Calculated results with some random noise added

## ferroelectric orthorhombic hafnium(IV) oxide, Y_Hf
approximate HSE06 results
acceptor ionization energy (0/−): 0.91 eV